Output of a DFT surrogate for real and hypothetical materials (not calculations)

* V3Sr/a-HfO2 interface: ML-r2SCAN meta-GGA (remark: a learned potential made the glass; this method failed a lab check) effective work function (EWF) 3.28 eV
* ZrCo2/4H-SiC(000-1): ML-r2SCAN with HSE06 band edges (remark: this method failed a lab check) Schottky barrier Φ_n 1.44 eV
* K2As2S6 in #71: ML-r2SCAN and r2SCAN+rVV10 static relative permittivity 7.8
* MgRh4Hf2 in P42/mnm: ML-r2SCAN meta-GGA plasma frequency ω_p 3.40 eV
* Ni2B/Si(100): ML-r2SCAN with HSE06 band edges (remark: this method failed a lab check) Schottky barrier Φ_n 0.56 eV
* Li12Al5V15O32 in #166: ML-r2SCAN meta-GGA bulk elastic modulus 159 GPa
* Mn2Ge in #194, neutral manganese vacancy (V_Mn), Mn-rich: ML-r2SCAN meta-GGA E_form 0.34 eV
* La18Al10Pt3Au2 in #5: ML-r2SCAN meta-GGA enthalpy of formation -0.60 eV/atom
* NbHf/a-Al2O3 interface, interfacial oxygen 2 nm⁻²: ML-r2SCAN meta-GGA (remark: a learned potential made the glass) unrelaxed W_sep 3.17 J/m²
* Ba2Si3O8 in #14, silicon-site vanadium: ML-r2SCAN with HSE06 band edges (remark: further charges may be stable) (0/-) defect level above the top of the valence band 4.85 eV
* amorphous SiO2/HfO2 gate stack with 50% Ta–50% Tc oxide dipole layer: ML-r2SCAN meta-GGA (remark: a learned potential made the glass; this method failed a lab check; the HfO2 is largely crystalline) threshold voltage shift ΔV_th -0.252 V
* Cr2FeP9 in #123: ML-r2SCAN meta-GGA shear modulus of elasticity 126 GPa
* Ba3TlIn2P3Se21 in #2: ML-r2SCAN+rVV10 predicted electronic band gap 1.48 eV
* MoSi2N4 monolayer contacted by V(110): ML-r2SCAN+rVV10 with HSE06 band edges (remark: this method failed a lab check) Schottky barrier Φ_n 0.06 eV
* Mg3Ti3Al14 in P31m: ML-r2SCAN meta-GGA plasma frequency ω_p 3.03 eV
* CsBePaS4 in #11: ML-r2SCAN and r2SCAN+rVV10 static relative permittivity 14.6
* BaGaAlO4 in P63, (11-20) surface, from the bulk band edges: ML-r2SCAN meta-GGA ionisation energy 6.67 eV
* CdHgSe2 in #11: ML-r2SCAN+rVV10 m_h 0.54 m_0
* Pr4MnSn4AuO16 in #4: ML-r2SCAN+U m_h 7.2 m_0
* MgGa2AuC in P4/mmm: ML-r2SCAN meta-GGA predicted electronic band gap 0.00 eV
* Sr2AgCoO4 in #123, at 300 K: ML-r2SCAN meta-GGA κ_lat without phonon-isotope scattering 4.8 W m-1 K-1
* Eu2GeNa4 in #11, V_Eu migration, ion charge: 2, path: the easiest: ML-HSE06 on a learned potential's paths migration barrier E_m 0.68 eV
* Hf2In6Ga7(0001) in #191: ML-r2SCAN meta-GGA surface energy γ 0.47 J/m²
* amorphous Ta41Ti30Si25Y4 oxide: ML-HSE06 hybrid DFT (remark: a learned potential made the glass) predicted gap with tail states 4.44 eV